These calculated values have been blurred a little, so none is exact

approximate HSE06 run on wurtzite AlN (P63mc), one C atom in place of a host N atom adjacent to Hf on the Al sublattice (remark: C_N(+5) may not be converged) finished: binding energy (positive if they attract) (Fermi level at the valence band's top) = -1.23 eV
approximate HSE06 run on wurtzite GaN, P on N's site next to interstitial Ga finished: neutral binding energy = 1.01 eV
approximate HSE06 run on C-type Y2O3, H at an interstitial site and a single Ca atom replacing Y side by side finished: binding energy, neutral complex from neutral partners = 4.98 eV
approximate HSE06 run on HfZrO4 (Pc), Ta atom occupying a Hf site beside a La_Zr substitution, an ordered alloy (remark: some electrons of La_Zr–Ta_Hf(-4) may be the host's own; some electrons of Ta_Hf(-4) may be the host's own) finished: binding energy evaluated at the conduction band's bottom = -0.09 eV